glassy Ta$_{2}$O$_{5}$–B$_{2}$O$_{3}$ (52 mol% Ta$_{2}$O$_{5}$, 48 mol% B$_{2}$O$_{3}$) | ML-r²SCAN+rVV10 (remark: a learned potential made the glass) | material density 5.40 g/cm³
LaMgTiN$_{3}$ in Pnma, at 300 K | ML-r²SCAN | lattice thermal conductivity κ$_{l}$ in the absence of isotopic disorder 6.3 W/(m·K)
palladium dioxide(21$\bar{3}$0) surface in P6$_{3}$22, from the bulk band edges | ML-r²SCAN | ionization potential (IP) 7.76 eV
rhombohedral KDyS$_{2}$(0001)/orthorhombic Cd$_{2}$GeAs$_{4}$(100) | ML-r²SCAN+rVV10 with HSE06 band edges (remark: 4f levels left out) | valence band discontinuity ΔE$_{v}$ (positive if higher in KDyS$_{2}$) -0.13 eV
CrSi$_{31}$O$_{64}$ in C2 | ML-r²SCAN | bulk modulus B 40.7 GPa
SrVNi$_{2}$As$_{3}$ in P222$_{1}$ | ML-r²SCAN | E$_{form}$ -0.68 eV atom⁻¹
TiSe$_{2}$/ML GaTe contact | ML-r²SCAN+rVV10 with HSE06 band edges (remark: this method failed a lab check) | electron barrier height 1.67 eV
Ag(001) on TiO2-ended SrTiO3(001) (cubic perovskite structure) | ML-r²SCAN+rVV10 with HSE06 band edges | electron barrier height 0.20 eV
ZnCoCl4 in C2221 | ML-HSE06 | predicted band-gap energy 4.60 eV
Ca4Ti3O10 in Pbca, (100) surface | ML-r²SCAN | surface energy σ 1.14 J m⁻²
Y7In3Fe4Ge8 in I4/m, (101) surface | ML-r²SCAN | work function Φ 3.58 eV
Fe9Ga7O24 in P1, (245) surface, from the bulk band edges | ML-r²SCAN+U | ionization potential (IP) 6.92 eV
gold in Fm$\bar{3}$m, gallium dissolved at low concentration | ML-r²SCAN | solution energy relative to the elemental solute -0.22 eV
full-Heusler Co$_{2}$FeAl(110)/orthorhombic SrBi$_{2}$Ta$_{2}$O$_{9}$(100) interface | ML-r²SCAN+rVV10 with HSE06 band edges (remark: this method failed a lab check) | electron barrier height 0.90 eV
C$_{15}$H$_{12}$Cl$_{2}$N$_{2}$O$_{2}$ in P$\bar{1}$ | ML-r²SCAN+rVV10 | m$_{h}$* 8.6 mₑ
SrLaAuCa3 in Pna21 | ML-r²SCAN+rVV10 | E$_{form}$ -0.28 eV atom⁻¹
amorphous ZrO$_{2}$ covered by crystalline IrPd | ML-r²SCAN (remark: a learned potential made the glass) | work of separation W$_{sep}$ without relaxation 1.37 J m⁻²
Er$_{3}$MgSi$_{7}$ in I4/mcm | ML-PBEsol | E$_{form}$ -0.48 eV atom⁻¹
trigonal As1 Nd3 O14 Ru1 Sn3 in P3$_1$21 | ML-r²SCAN | shear modulus G 74 GPa
Nb$_{5}$Se$_{8}$ in C2/m | ML-r²SCAN+rVV10 | shear modulus G 41.8 GPa
BTe2Pb2F15 in Cm | ML-r²SCAN and r²SCAN+rVV10 | electronic part of the relative permittivity (ε$_{el}$) 2.68
C$_{3}$H$_{3}$O$_{3}$N$_{3}$ in C2/c | ML-DD-RSH-CAM with spin-orbit coupling | predicted band-gap energy 8.40 eV
junction between BaTiO$_{3}$ and KTa$_{x}$Nb$_{1-x}$O$_{3}$ (x = 0.5), pseudomorphic on SrTiO$_{3}$(001) | an ML model of a dielectric-dependent hybrid with spin–orbit coupling (remark: this method failed a lab check) | conduction band discontinuity ΔE$_{c}$ (positive if higher in KTa$_{0.5}$Nb$_{0.5}$O$_{3}$) -0.28 eV
Cs$_{10}$K$_{5}$MnTa$_{4}$Te$_{20}$ in Fdd2, neutral potassium vacancy ($\mathrm{V_{K}}$), K-rich | ML-r²SCAN+rVV10 | ΔE$_{f}$ 3.01 eV